# Approximate values from a learned model for materials that may not exist (not calculations)

a film of TeO2(101) [P41212] on FeCo(110) [Pm-3m] was studied in ML-r2SCAN+rVV10 (remark: this method failed a lab check), where its interfacial work of separation equals 1.91 J/m². P-3m1 Ta2C(10-10) on R-3m RbHoO2(0001), fit 2 was studied in ML-r2SCAN+rVV10 (remark: this method failed a lab check), where its interfacial work of separation equals 0.39 J/m². P4/mmm MnPt(001) on P63/mmc WSe2(0001) was studied in ML-r2SCAN+rVV10 (remark: this method failed a lab check), where its interfacial work of separation equals 0.99 J/m². Within ML-r2SCAN+rVV10, P63/mmc Ti(10-10) on P-3m1 CaCd2Sb2(10-11) (remark: this method failed a lab check) is found to have an interfacial work of separation of 2.13 J/m². Within ML-r2SCAN+rVV10, a film of MoS2(0001) [P63/mmc] on Na3OCl(110) [Pm-3m], coincidence cell 2 (remark: this method failed a lab check) is found to have an interfacial work of separation of 0.34 J/m². a film of Na2S5(011) [Pnma] on CuInS2(101) [I-42d] was studied in ML-r2SCAN+rVV10 (remark: this method failed a lab check), where its interfacial work of separation equals 0.47 J/m². Within ML-r2SCAN+rVV10, a film of MgMoN2(10-12) [P63/mmc] on Si(111) [Fd-3m], coincidence cell 3 (remark: this method failed a lab check) is found to have an interfacial work of separation of 2.58 J/m². a film of TaNi2(110) [I4/mmm] on GeAsSe(001) [Pnna] was studied in ML-r2SCAN+rVV10 (remark: this method failed a lab check), where its interfacial work of separation equals 1.76 J/m². Within ML-r2SCAN+rVV10, I4/mmm Rb2HgO2(001) on Cmmm CdUO4(010) (remark: this method failed a lab check) is found to have an interfacial work of separation of 0.35 J/m². Within ML-r2SCAN+rVV10, a film of MgSiN2(010) [Pna21] on Nb2O5(100) [C2/c] (remark: this method failed a lab check) is found to have an interfacial work of separation of 2.79 J/m². Within ML-r2SCAN+rVV10, a film of TaRu(101) [P4/mmm] on GaN(10-10) [P63mc] (remark: this method failed a lab check) is found to have an interfacial work of separation of 3.15 J/m². Within ML-r2SCAN+rVV10, a film of NiO(100) [Fm-3m] on BaSiO3(001) [P212121] (remark: this method failed a lab check) is found to have an interfacial work of separation of 0.85 J/m².